crystal, functional, unrelaxed work of separation [J/m²]
1L SnSe2 contacted by Cu(111), ML-r2SCAN+rVV10, 1.8
1L WSSe (S side down) contacted by Zr(0001), ML-r2SCAN+rVV10, 2.7
monolayer SnSe on Al(100), ML-r2SCAN+rVV10, 0.6
monolayer SnS on ZrC(100), ML-r2SCAN+rVV10, 0.9
1L BiOI contacted by Pt(111), ML-r2SCAN+rVV10, 0.6
1L WS2 contacted by VTe2, ML-r2SCAN+rVV10, 0.3
1L SnSe2 contacted by WSi2(110), ML-r2SCAN+rVV10, 2.6
monolayer Bi2Te3 on ZrTe2, ML-r2SCAN+rVV10, 0.3
monolayer TiS3 on Pd(111), ML-r2SCAN+rVV10, 1.7
1L SnS2 contacted by Zn(10-10), ML-r2SCAN+rVV10, 0.5
monolayer ZrS3 on AuAl2(111), ML-r2SCAN+rVV10, 1.8
monolayer HfS2 on Y(0001), ML-r2SCAN+rVV10, 2.6
monolayer MoSSe (S side down) on TiS2, ML-r2SCAN+rVV10, 0.3
1L ZrS2 contacted by HfSiS, ML-r2SCAN+rVV10, 0.3
1L MoSe2 contacted by Cd(0001), ML-r2SCAN+rVV10, 0.5
1L PtSe2 contacted by Zn(0001), ML-r2SCAN+rVV10, 0.6